Approximate values: calculated results with some random noise added.

For a system consisting of interstitial Cl at the Si/Si0.75Ge0.25(001) interface (1.66 x 10^14 cm^-2) (remark: the alloy is an ordered stand-in), the approximate DFT-r2SCAN energy relative to the main interface site (as an interstitial, in the interior of Si0.75Ge0.25) is about 0.08 eV.
The table lists the approximate DFT-r2SCAN lowest energy found relative to the nearest pair (charge -2, 4.61 Å apart) for an O substitutional on S complexed with a Ti substitutional on Mo in 2H-MoS2 as 0.2 eV.
The valence offset (film less substrate) that approximate r2SCAN+rVV10 with HSE06 band edges assigns to a film of LaSeF (0001) (P6_3/mmc) on K2Se3 (110) (Cmc2_1) is about -0.06 eV.
Approximate DFT-r2SCAN predicts the transition level above valence band (+1/-1) for S on C's site next to Sc on Si's site in 4H-SiC (P63mc) (remark: at or just beyond a band edge in HSE06) to be about 2.6 eV.
At the approximate DFT-r2SCAN level, the free energy of segregation to grain boundaries for Ni with C in solid solution (650 K) is about -0.72 eV.
